Machine-learning estimates, not calculations

HfZrO4 (space group Pc), substitutional yttrium on the zirconium sublattice next to a vacancy on the zirconium site, an ordered alloy by surrogate HSE06 (remark: shallow levels aren't counted) => -3/-5 level relative to the VBM 2.18 eV
alpha-quartz GeO2 (space group P3121), first-neighbour pair formed by Mg occupying one Ge site and a single Y atom replacing Ge by surrogate HSE06 (remark: shallow levels aren't counted) => transition level above valence band (-1/-2) 3.83 eV
alpha-quartz SiO2 (space group P3221), first-neighbour pair formed by substitutional Sc on the Si site and a single C atom replacing O by ML-predicted HSE06 (remark: shallow levels aren't counted) => ε(-2/-3) − E_V 6.14 eV
wurtzite AlN, complex of Li at an interstitial site and one Sc atom in place of a host Al atom at nearest-neighbour separation by ML-estimated HSE06 => equilibrium binding energy at the conduction band's bottom 0.85 eV
rutile TiO2 (space group P42/mnm), Sn_Ti-Cl_i complex by estimated HSE06 (remark: shallow levels aren't counted) => ε(0/-1) above the valence band maximum 2.8 eV
Si, Ti substituting Si and migrating via a Si vacancy in the 0 charge state, diamond-cubic by ML-estimated r2SCAN => activation energy for migration 1.75 eV
rock-salt TiN, N-site Lu with an adjacent N vacancy by ML-r2SCAN => migration enthalpy 3.75 eV
zinc-blende SiGe (space group F-43m), Al on the Ge sublattice adjacent to the N interstitial, an ordered alloy by ML-predicted HSE06 => binding energy (attraction positive) for Al_Ge(-1) + N_i(+1) → Al_Ge–N_i(0) 1.02 eV
Ga2O3 (space group C2/m), Co migration by the interstitial mechanism, β-phase, charge +2 by estimated HSE06 => migration barrier 0.43 eV
bulk 2H-MoS2, Ba_Mo-Na_Mo pair by ML-predicted HSE06 => binding energy (positive if they attract) (Ba_Mo(-1) + Na_Mo(-1) → Ba_Mo–Na_Mo(-2)) 1.48 eV
beta-Si3N4 (space group P63/m), Sc_Si substitutional defect in the first coordination shell of the In-on-Si substitution by ML-HSE06 => binding energy for E_F pinned at the conduction band's bottom -0.73 eV
zircon (ZrSiO4), La on Zr's site next to interstitial Be by ML-estimated HSE06 (remark: shallow levels aren't counted) => +1/-1 level, VBM-referenced 5.26 eV
rock-salt MgO, As on Mg's site next to Cu on Mg's site by ML-estimated HSE06 (remark: shallow levels aren't counted) => ε(+2/+1) referenced to the valence band edge 2.51 eV
BN (space group F-43m), -4 state of Sr substituting B and migrating via a B vacancy, zinc-blende by surrogate HSE06 => migration energy 3.7 eV
GaAs (space group F-43m), P_As-V_As pair [-2], zinc-blende by ML-r2SCAN => migration barrier 2.44 eV
TaN (space group P-6m2), Mg hopping via vacancies, WC-type, on N's site, paired with a vacancy of N by ML-r2SCAN => activation energy for migration 4.43 eV